Surrogate-model predictions

We ran estimated r²SCAN+rVV10 on the P63/mmc Hf (10-10)/Pnma ZrPtGe (101) interface and found that its ideal work of separation is 4.07 J/m^2.